Compound; Space group; Case; Method; Electron band mass [m_e]
ZnGaPTe; P-1; carriers: both; ML-HSE06 with spin-orbit coupling where it matters; 0.242
KBr (potassium bromide); Fm-3m, #225; -; ML-r2SCAN+rVV10; 0.37
Cs2CaAt2Cl2; I4/mmm; -; ML-r2SCAN+rVV10; 0.36
Cs2KCeBr6; Fm-3m; -; ML-r2SCAN+U+rVV10; 35
ReLiNa4O6; C2/m, #12; -; ML-r2SCAN; 2.13
BiLiK2Br6; R-3, #148; -; ML-r2SCAN+rVV10; 0.88
PbAl12O19 (lead hexaaluminate); P63/mmc, #194; -; ML-r2SCAN; 1.07
Al3TeO8; P1, #1; -; ML-r2SCAN; 6.1
HfCaRb2H8; I-4, #82; -; ML-r2SCAN; 0.98
Cd2Cr(PO4)2·2H2O; P-1, #2; -; ML-r2SCAN+U; 0.52
Mo7CrV8O44; P21, #4; -; ML-r2SCAN+rVV10; 4.0
In5AgSe4S4; P-42m, #111; -; ML-r2SCAN+rVV10; 0.166
BrClF10; P-421m, #113; -; ML-r2SCAN; 3.9
ScSF; P63/mmc, #194; -; ML-r2SCAN; 0.88
TlIBrF; R3m, #160; -; ML-r2SCAN+rVV10; 0.45
W6BeO12; P-4, #81; -; ML-r2SCAN; 5.1
TaAu2CuSe4; P-42m, #111; -; ML-r2SCAN; 0.32
ordered Mg0.75Zn0.125Cd0.125Te; P-1, #2; -; ML-r2SCAN+rVV10; 0.219
TlHgIrCl6; P312; -; ML-r2SCAN+rVV10; 1.08
Li6ClF5; C2/m, #12; -; ML-r2SCAN; 0.69
RuK4O5; I4, #79; -; ML-r2SCAN; 18.7
Rb2YbAgF6; Fm-3m; -; ML-r2SCAN; 21.6
Ca2Mg5Si8O22F2; C2/m; -; ML-r2SCAN; 0.50
Al2BaC2; Amm2, #38; -; ML-r2SCAN; 0.41